ML-r²SCAN with HSE06 band edges predicts that Sc5Pb3 on SiGe(110) (remark: this method failed a lab check) has an electron barrier of 0.51 eV. ML-r²SCAN with HSE06 band edges predicts that an IrGe contact to AlGaN2(10-10) (remark: this method failed a lab check) has an electron barrier of 1.95 eV.